FeCuTe2O6 (C2/c) (temp. 300 K) was studied in ML-r2SCAN, where its κ_L (isotopically pure) equals 2.9 W m-1 K-1.